These calculated values have been blurred a little, so none is exact.

Entry for the Mg_Ti–Al_Ti complex in rutile (TiO₂) (remark: sensitive to the host's soft mode): approximate HSE06 metastable charge-state transition level (3-/2-) referenced to the VBM = 0.58 eV.
Using approximate r2SCAN+rVV10, we find that the work of separation without relaxation for TiS₃ monolayer supported on Os(0001) (remark: the sheet didn't stay whole) is 3.52 J/m^2.
The table lists the approximate HSE06 band offset shift (In₀.₅Al₀.₅P − In₀.₅Ga₀.₅P) for O replacing P at the interface between In₀.₅Al₀.₅P and the In₀.₅Ga₀.₅P(001) substrate (1.55×10¹⁴/cm²) as 0.0 eV.
Within the approximate HSE06 approximation, the solute segregation energy ΔE_seg referenced to a bulk-like site in Si for thallium occupying Ge or Si lattice sites at the interface of germanium on (110)-oriented silicon (1.59×10¹⁴/cm²) takes the value -0.37 eV.
